Machine-learning estimates, not calculations

When hexagonal WN(10-10) grown on trigonal SiO2(10-10) is calculated with surrogate r2SCAN+rVV10 (remark: this method failed a lab check: work of separation), the work of separation is 1.36 J/m2.

We ran surrogate r2SCAN+rVV10 on cubic CsCl(100) grown on cubic K2SiF6(110) and found that its work of separation is 0.29 J/m2.

When orthorhombic ScGe(111) grown on B2 YAg(100) is calculated with surrogate r2SCAN+rVV10, the work of separation is 2.11 J/m2.

We ran surrogate r2SCAN+rVV10 on Tl(0001) on Ga-ended Ti2GaC(0001) (211 MAX structure) (remark: this method has passed no lab check, and failed one on pairs that react) and found that its work of separation is 1.15 J/m2.

We ran surrogate r2SCAN+rVV10 on 1T-PdTe2(0001) grown on trigonal La2O3(01-11) (remark: this method failed a lab check: work of separation) and found that its work of separation is 0.53 J/m2.

We ran surrogate r2SCAN+rVV10 on hexagonal Be(0001) grown on hexagonal Hf2S(0001) and found that its work of separation is 3.75 J/m2.

When AgMg(110) on NbN(001) (rock salt structure) is calculated with surrogate r2SCAN+rVV10 (remark: this method has passed no lab check, and failed one on pairs that react), the work of separation is 1.43 J/m2.

When TaN(10-11) (P-62m) grown on CsCl-type TmTl(110) is calculated with surrogate r2SCAN+rVV10, the work of separation is 2.62 J/m2.